Estimated by a model fitted to DFT

Within surrogate r²SCAN+rVV10, Fm-3m YB12(110) on P-4m2 AlInAs2(100) [zincblende (110)] (remark: this method failed a lab check: work of separation) is found to have a work per unit area to separate the interface into two free surfaces of 1.9 J m-2.
cubic Rh2P(110)/cubic Mg2Ge(111) was studied in surrogate r²SCAN+rVV10 (remark: this method failed a lab check: work of separation), where its work per unit area to separate the interface into two free surfaces equals 2 J m-2.
Within surrogate r²SCAN+rVV10, rhombohedral NiCl2(0001)/4H SiC(0001)B is found to have a work per unit area to separate the interface into two free surfaces of 0.5 J m-2.
Within surrogate r²SCAN+rVV10, orthorhombic Ti9Se2(100)/tetragonal HfO2(100) (remark: this method failed a lab check: work of separation) is found to have a work per unit area to separate the interface into two free surfaces of 2.4 J m-2.
cubic TiPtSn(110)/tetragonal Ba2HfS4(110) was studied in surrogate r²SCAN+rVV10, where its work per unit area to separate the interface into two free surfaces equals 1.5 J m-2.
tetragonal Ta2Si(101)/hexagonal Mo2GaC(0001) was studied in surrogate r²SCAN+rVV10, where its work per unit area to separate the interface into two free surfaces equals 4.9 J m-2.
I41md NbAs(001) on Pnma Ca2Sn(100) was studied in surrogate r²SCAN+rVV10 (remark: this method failed a lab check: work of separation), where its work per unit area to separate the interface into two free surfaces equals 1.9 J m-2.
Within surrogate r²SCAN+rVV10, cubic CuAu3(100)/cubic SnF3(100) (remark: this method failed a lab check: work of separation) is found to have a work per unit area to separate the interface into two free surfaces of 0.6 J m-2.
hexagonal K3As(10-10)/rhombohedral Ba3As2O8(0001) was studied in surrogate r²SCAN+rVV10, where its work per unit area to separate the interface into two free surfaces equals 0.8 J m-2.
Within surrogate r²SCAN+rVV10, orthorhombic FeAl6(001)/hexagonal Ho(10-11) is found to have a work per unit area to separate the interface into two free surfaces of 3 J m-2.
Within surrogate r²SCAN+rVV10, P4/mbm Nb3Si2(111) on Pm-3m TbHg(100) is found to have a work per unit area to separate the interface into two free surfaces of 3.1 J m-2.
cubic TmMg(100)/orthorhombic BaI2(001) was studied in surrogate r²SCAN+rVV10 (remark: this method failed a lab check: work of separation), where its work per unit area to separate the interface into two free surfaces equals 0.8 J m-2.
cubic Mo3Ge(100)/trigonal Ta2C(10-10) was studied in surrogate r²SCAN+rVV10, where its work per unit area to separate the interface into two free surfaces equals 5.6 J m-2.
Mo(110) on top of aluminium diboride-structured YB2(10−11) was studied in surrogate r²SCAN+rVV10 (remark: this method has passed no lab check, and failed one on pairs that react), where its reversible work per unit area to separate the interface into two free surfaces equals 3.5 J m-2.
Within surrogate r²SCAN+rVV10, cubic LuMg(100)/orthorhombic Cu3Sn(001) is found to have a work per unit area to separate the interface into two free surfaces of 2.7 J m-2.
Within surrogate r²SCAN+rVV10, tetragonal TiAl3(001)/cubic Fe3Si(110) is found to have a work per unit area to separate the interface into two free surfaces of 3.7 J m-2.
hexagonal ThNi2(10-10)/cubic PdCu3(100) was studied in surrogate r²SCAN+rVV10, where its work per unit area to separate the interface into two free surfaces equals 3.4 J m-2.
orthorhombic YAlO3(001)/orthorhombic Sr2GeSe4(100) was studied in surrogate r²SCAN+rVV10, where its work per unit area to separate the interface into two free surfaces equals 0.7 J m-2.
rhombohedral B13C2(01-12)/orthorhombic ZnGeN2(010) was studied in surrogate r²SCAN+rVV10 (remark: this method failed a lab check: work of separation), where its work per unit area to separate the interface into two free surfaces equals 4.2 J m-2.
K(110) on top of delafossite-structured PtCoO2(11−20) was studied in surrogate r²SCAN+rVV10 (remark: this method has passed no lab check, and failed one on pairs that react), where its reversible work per unit area to separate the interface into two free surfaces equals 1.3 J m-2.
Within surrogate r²SCAN+rVV10, tetragonal Nb5Ge3(110)/cubic Fe(110) is found to have a work per unit area to separate the interface into two free surfaces of 4.2 J m-2.
Within surrogate r²SCAN+rVV10, orthorhombic Sr3P4(100)/monoclinic Lu2Si2O7(110) is found to have a work per unit area to separate the interface into two free surfaces of 0.9 J m-2.
Within surrogate r²SCAN+rVV10, orthorhombic Ru2Si(001)/orthorhombic Cu3Ge(001) is found to have a work per unit area to separate the interface into two free surfaces of 3.7 J m-2.
rhombohedral RbLuS2(0001)/rhombohedral Al4C3(0001) was studied in surrogate r²SCAN+rVV10, where its work per unit area to separate the interface into two free surfaces equals 0.3 J m-2.